Estimated by a model fitted to DFT

{"compound": "film of tetragonal CoSn2(100) on orthorhombic Ag3Sn(100)", "method": "ML-predicted r2SCAN+rVV10", "work of separation [J/m²]": 1.37}
{"compound": "P63/mmc NiAs(10-10) on P63/mmc Pt2B(10-10)", "method": "ML-predicted r2SCAN+rVV10", "work of separation [J/m²]": 1.82}
{"compound": "film of trigonal HfS2(0001) on tetragonal Cu2HgGeS4(110)", "method": "ML-predicted r2SCAN+rVV10", "work of separation [J/m²]": 0.24}
{"compound": "film of cubic PbTe(100) on orthorhombic GeS(100)", "method": "ML-predicted r2SCAN+rVV10", "work of separation [J/m²]": 0.41}
{"compound": "film of cubic V3Sn(111) on tetragonal Sn(110)", "method": "ML-predicted r2SCAN+rVV10", "work of separation [J/m²]": 2.78}
{"compound": "film of tetragonal Ba2CaWO6(110) on tetragonal AgLaOS(001)", "method": "ML-predicted r2SCAN+rVV10", "work of separation [J/m²]": 1.36}
{"compound": "film of orthorhombic ZrPtGe(001) on orthorhombic MgGeN2(100)", "method": "ML-predicted r2SCAN+rVV10", "remark": "this method failed a lab check: work of separation", "work of separation [J/m²]": 2.23}
{"compound": "film of cubic LuPd(110) on tetragonal SnO2(101)", "method": "ML-predicted r2SCAN+rVV10", "remark": "this method failed a lab check: work of separation", "work of separation [J/m²]": 3.49}
{"compound": "film of orthorhombic Ti6Ge5(010) on bcc Mo(110)", "method": "ML-predicted r2SCAN+rVV10", "work of separation [J/m²]": 4.36}
{"compound": "film of hexagonal NbN(10-12) on α-Pt2Si(101)", "method": "ML-predicted r2SCAN+rVV10", "work of separation [J/m²]": 3.67}
{"compound": "film of cubic FeRh(110) on orthorhombic In4Se3(010)", "method": "ML-predicted r2SCAN+rVV10", "remark": "this method failed a lab check: work of separation", "work of separation [J/m²]": 1.09}
{"compound": "film of hexagonal Tc(10-11) on hexagonal AlB2(0001)", "method": "ML-predicted r2SCAN+rVV10", "work of separation [J/m²]": 4.92}
{"compound": "film of trigonal PtSe2(0001) on cubic MgPd(111)", "method": "ML-predicted r2SCAN+rVV10", "work of separation [J/m²]": 1.31}
{"compound": "TiB(101)/Au(111) interface", "method": "ML-predicted r2SCAN+rVV10", "remark": "this method has passed no lab check, and failed one on pairs that react", "work of separation [J/m²]": 2.88}
{"compound": "P63/mmc Zr2InN(10-10) on Pm-3m YPd3(110)", "method": "ML-predicted r2SCAN+rVV10", "work of separation [J/m²]": 2.36}
{"compound": "F-43m YNiSb(110) on Pm-3m KZnF3(100)", "method": "ML-predicted r2SCAN+rVV10", "work of separation [J/m²]": 1.45}